Estimates, from a fitted model

For each compound: ML-estimated lattice contribution to the thermal conductivity [W m⁻¹ K⁻¹]; ML-estimated highest optical phonon frequency [cm⁻¹]; ML-estimated melting point [kelvin]
Hf0.74Ti0.3Mn1.06P0.9 is 11 426 2045
LuNi0.9Co0.1Sb is 4.0 210 1704
La0.8Bi1.2O3 is 1.1 631 1527
Tb4RuSc is 2.1 200 1256
CuIn0.45Al0.55S2 [I-42d] is 4.7 446 1437
AlSnTe3 is 1.0 350 893
Ag3GaP2 is 0.9 316 976
Li6YbNi2Bi2Sb is 1.7 411 1099
CdSiN2 is 22 964 1880
AgSb2 is 1.0 155 716
VSnS is 4.0 359 1379
CuZn2Sb2 is 2.2 193 852
TeAsPd is 2.8 220 1000
Pt0.99Rh0.01As2 [Pa-3] is 18 287 1615
AgAs2 is 0.72 245 877
InCdAgSe3 is 0.8 225 1170
Ca3Co7AsP6 is 8 395 1555
RbMnSe2 is 1.3 236 1077
Ge0.98Sn0.02O2 is 17 915 1397
Eu0.94FeRh3Sb12.08 is 1.6 235 1146
LuAsAu is 2.8 192 1693
Cd2ZnSb2 is 0.70 162 773
SrGaAlTe4 [P4/nbm] is 1.0 324 1239
Sr3LaSb3 is 1.2 165 1736